Machine-learning estimates, not calculations

## Fm-3m Pb(100) on P6/mmm YGa2(0001)
estimated r2SCAN+rVV10 results
work of separation: 1.9 J m⁻²

## film of zinc-blende AlSb (110) on tetragonal Ba<sub>2</sub>ZrO<sub>4</sub> (001)
estimated r2SCAN+rVV10 results
work of separation: 0.67 J m⁻²

## film of hexagonal ScB<sub>2</sub> (11-20) on monoclinic ScAl<sub>3</sub>N<sub>4</sub> (010) [wurtzite (11-20)]
estimated r2SCAN+rVV10 results
remark: this method failed a lab check: work of separation
work of separation: 2.74 J m⁻²

## film of hexagonal Zr<sub>5</sub>Ge<sub>3</sub> (10-10) on cubic YP (100)
estimated r2SCAN+rVV10 results
work of separation: 2.24 J m⁻²

## film of hexagonal ScTe (10-11) on fcc Au (100)
estimated r2SCAN+rVV10 results
work of separation: 2.61 J m⁻²

## film of orthorhombic PtSi (101) on fcc Pd (110)
estimated r2SCAN+rVV10 results
work of separation: 3.95 J m⁻²

## film of tetragonal CuAu (110) on orthorhombic ZrSi (001)
estimated r2SCAN+rVV10 results
work of separation: 2.95 J m⁻²

## film of cubic YB<sub>12</sub> (110) on hexagonal ScB<sub>2</sub> (10-11)
estimated r2SCAN+rVV10 results
work of separation: 3.76 J m⁻²

## film of tetragonal FeNi (001) on wolframite InNbO<sub>4</sub> (110)
estimated r2SCAN+rVV10 results
remark: this method failed a lab check: work of separation
work of separation: 2.04 J m⁻²

## film of tetragonal CoGa<sub>3</sub> (001) on orthorhombic PbCl<sub>2</sub> (100)
estimated r2SCAN+rVV10 results
remark: this method failed a lab check: work of separation
work of separation: 0.85 J m⁻²

## film of cubic TaC (100) on tetragonal K<sub>2</sub>MgH<sub>4</sub> (001)
estimated r2SCAN+rVV10 results
remark: this method failed a lab check: work of separation
work of separation: 0.46 J m⁻²

## film of bcc Na (110) on cubic Ge (110)
estimated r2SCAN+rVV10 results
remark: this method failed a lab check: work of separation
work of separation: 1.65 J m⁻²

## film of tetragonal NbPd<sub>3</sub> (112) on hexagonal Ta<sub>2</sub>GaC (0001)
estimated r2SCAN+rVV10 results
work of separation: 4.82 J m⁻²

## film of hexagonal C (0001) on fcc Co (110)
estimated r2SCAN+rVV10 results
work of separation: 0.72 J m⁻²

## P4/mcc NbTe4(100) on Fm-3m Rh2P(110)
estimated r2SCAN+rVV10 results
work of separation: 1.21 J m⁻²

## film of orthorhombic Sr<sub>2</sub>Sn (100) on perovskite YScO<sub>3</sub> (110)
estimated r2SCAN+rVV10 results
work of separation: 1.64 J m⁻²

## Na<sub>2</sub>O (111) with a Sn (100) overlayer
estimated r2SCAN+rVV10 results
remark: this method failed a lab check: a work of adhesion's change between two substrates
work of separation: 0.43 J m⁻²

## Fm-3m LaTe(100) on Pm-3m YPt3(100)
estimated r2SCAN+rVV10 results
work of separation: 2.87 J m⁻²

## film of tetragonal Hf<sub>3</sub>Te<sub>2</sub> (001) on C49 ZrSi<sub>2</sub> (021)
estimated r2SCAN+rVV10 results
work of separation: 0.46 J m⁻²

## film of TiSi<sub>2</sub> (010) (Cmcm) on orthorhombic Co<sub>2</sub>Si (100)
estimated r2SCAN+rVV10 results
work of separation: 5.65 J m⁻²

## film of tetragonal Zr<sub>2</sub>Ni (110) on cubic CaTe (100)
estimated r2SCAN+rVV10 results
remark: this method failed a lab check: work of separation
work of separation: 1.37 J m⁻²

## film of rhombohedral LaCuO<sub>2</sub> (01-12) on enargite Cu<sub>3</sub>AsS<sub>4</sub> (110)
estimated r2SCAN+rVV10 results
work of separation: 0.55 J m⁻²

## KBr (001) with a CoAl (110) overlayer
estimated r2SCAN+rVV10 results
remark: this method failed a lab check: a work of adhesion's change between two substrates
work of separation: 0.33 J m⁻²

## film of hexagonal ZrB<sub>2</sub> (11-20) on orthorhombic InVO<sub>4</sub> (011)
estimated r2SCAN+rVV10 results
remark: this method failed a lab check: work of separation
work of separation: 2.21 J m⁻²